Rough figures, taken from calculations and perturbed at random.

Method: approximate r2SCAN+rVV10 with HSE06 band edges; property: VBO (WSi$_2$N$_4$ − PtSe$_2$); structure: a vertical PtSe$_2$/WSi$_2$N$_4$ heterostructure of monolayers (remark: this method failed a lab check: barrier for holes); value: 0.34 eV.
Within approximate hybrid DFT (HSE06), the metastable (-4/-3) charge transition level below the CBM for the V$_{Ti}$ defect in rutile titanium(IV) oxide (P4$_2$/mnm) (remark: sensitive to the host's soft mode) comes to about 3.36 eV.
When the interface between Tl (0001) and GaPO$_4$ (01$\bar{1}$2) (berlinite structure) is treated with approximate r2SCAN+rVV10 with HSE06 band edges, the E$_c$ − E$_F$ at the interface is about 2.82 eV.
Density functional theory with approximate r2SCAN+rVV10 with HSE06 band edges puts the E$_c$ − E$_F$ at the interface for bcc Ra (110)/monoclinic HfS$_3$ (001) (remark: this method failed a lab check: a barrier's change between two metals on one substrate) at 0.26 eV.
We report the approximate HSE06 + spin-orbit coupling CBO (GaAs$_{0.6875}$P$_{0.3125}$ − AlAs) for the AlAs/GaAsP (P content 31.25%) heterojunction grown on GaAs$_{0.6875}$P$_{0.3125}$(001) as about 0.3 eV.
Evaluating the upper bound on the 3D migration barrier for migration of the F$_{O}$–V$_{O}$ pair in zirconium(IV) oxide (P2$_1$/c, monoclinic, singly positive) with approximate DFT (r2SCAN) gives 2.79 eV.
The short answer is that the approximate DFT (r2SCAN) vacancy formation energy (VFE) for migration of the Ge$_{Nb}$–V$_{Nb}$ pair in columbium is 2.5 eV.
The predicted (+1/+2) charge transition level below the CBM for S$_{C}$–Ti$_{Si}$ in 4H-carborundum (P6$_3$mc), using approximate hybrid DFT (HSE06), is 1.2 eV.
For a system consisting of Ge$_{Si}$–Mg$_{Si}$ in 4H-carborundum, the approximate hybrid DFT (HSE06) (-1/0) charge transition level above the VBM is 0.20 eV.
The table lists the approximate hybrid DFT (HSE06) 3D migration barrier for vanadium migration by the interstitial mechanism in C (Fd-3m, diamond-cubic, charge +1) as about 3.1 eV.
Checked the approximate DFT (r2SCAN) upper bound on the migration barrier in the (0 1 0) plane for interstitial Br (Br$_{i}$) diffusion in hafnium(IV) oxide (Pca2$_1$, polar orthorhombic, singly positive) and got 1.67 eV.
Modelling P63/mmc AuSn(10-11) on P-4m2 Ga2AsP(100) [zincblende (110)] (remark: this method failed a lab check: a barrier's change between two metals on one substrate) with approximate r2SCAN+rVV10 with HSE06 band edges, one finds that the E$_F$ − E$_v$ at the interface is 0.55 eV.
According to approximate hybrid DFT (HSE06), the E$_b$ for neutral defects (energy released on pairing) for Ca$_{Ga}$–Ge$_{Ga}$ in gallium mononitride equals 3.75 eV.
The approximate r2SCAN with HSE06 band edges value of the E$_F$ − E$_v$ at the interface for the VNi$_2$Ga/diamond (001) contact (remark: this method failed its lab check) is about 1.27 eV.
